Properties predicted by machine learning for real and hypothetical materials (not simulated directly):

At the ML-r²SCAN level, Rh6OsIn [Pm-3] shows an E_coh per atom of 5.50 eV per atom.
At the ML-r²SCAN level, Ba3UHf2N6 [C2/m] shows an E_coh per atom of 5.90 eV per atom.
According to ML-r²SCAN, HgPdAs [F-43m] has an E_coh per atom of 2.56 eV per atom.
According to ML-r²SCAN, Sr3Mg2Ti2Be4Se [Cmcm] has an E_coh per atom of 3.19 eV per atom.
At the ML-r2SCAN+rVV10 level, Co4Li2VNiAs4 [I222] shows an E_coh per atom of 4.17 eV per atom.
According to ML-r²SCAN, La4Ni3Pb4 [R3] has an E_coh per atom of 4.12 eV per atom.
According to ML-r2SCAN+rVV10, Ba2TeBiAs [P21/m] has an E_coh per atom of 3.78 eV per atom.
At the ML-r2SCAN+rVV10 level, ordered Pd2In0.5Al0.5 [Pmc21] shows an E_coh per atom of 4.70 eV per atom.
According to ML-r2SCAN+rVV10, Sr2InN [P4/nmm] has an E_coh per atom of 3.46 eV per atom.
According to ML-r²SCAN, Hf2Pt2P3 [C2/m] has an E_coh per atom of 5.90 eV per atom.
At the ML-r2SCAN+rVV10 level, C40H28MnN2O6 [P-1] shows an E_coh per atom of 5.42 eV per atom.
At the ML-r²SCAN level, BaCa3Zn3 [R-3m] shows an E_coh per atom of 1.93 eV per atom.
At the ML-r2SCAN+rVV10 level, NaAg4Br6 [Amm2] shows an E_coh per atom of 2.69 eV per atom.
According to ML-r²SCAN, BaNb2N4 [Cc] has an E_coh per atom of 6.01 eV per atom.
According to ML-r²SCAN, RbNaPtP2 [Cmcm] has an E_coh per atom of 3.43 eV per atom.
At the ML-r²SCAN level, Ca2YS3 [Immm] shows an E_coh per atom of 5.24 eV per atom.
According to ML-r²SCAN, Ti9Ta4Si11 [Cmmm] has an E_coh per atom of 5.98 eV per atom.
At the ML-r2SCAN+rVV10 level, In2Se [R-3] shows an E_coh per atom of 3.05 eV per atom.
According to ML-r²SCAN, MgRuGa [Cmcm] has an E_coh per atom of 3.90 eV per atom.
According to ML-r²SCAN, SrInGaSe4 [P1] has an E_coh per atom of 3.63 eV per atom.
According to ML-r²SCAN, Ti2Zn4Ga3AsPt2 [R-3m] has an E_coh per atom of 3.60 eV per atom.
At the ML-r²SCAN level, Bi3Ru3W2O2 [I222] shows an E_coh per atom of 5.11 eV per atom.
According to ML-r2SCAN+rVV10, La3Mg7V2O2 [P2/m] has an E_coh per atom of 3.77 eV per atom.
According to ML-r²SCAN, Tl4Ti2(PO4)F9 [P21/c] has an E_coh per atom of 4.81 eV per atom.
According to ML-r²SCAN, BiHfGe2O8 [I-4m2] has an E_coh per atom of 5.32 eV per atom.
According to ML-r2SCAN+rVV10, H31C29S2N3O10 [P-1] has an E_coh per atom of 4.85 eV per atom.
According to ML-r²SCAN, Sr4Al2O6(O2) [P21/c] has an E_coh per atom of 5.58 eV per atom.
At the ML-r²SCAN level, Ga3PtSi3Ge2 [P-62m] shows an E_coh per atom of 3.97 eV per atom.
At the ML-r²SCAN level, LiUTaO6 [P21/c] shows an E_coh per atom of 6.63 eV per atom.
According to ML-r2SCAN+rVV10, K2Pu2TiS6 [C2/m] has an E_coh per atom of 4.81 eV per atom.
According to ML-r²SCAN, MnAu4Sb [P-1] has an E_coh per atom of 3.34 eV per atom.
At the ML-r2SCAN+rVV10 level, Rb4NaInSe4 [I222] shows an E_coh per atom of 3.05 eV per atom.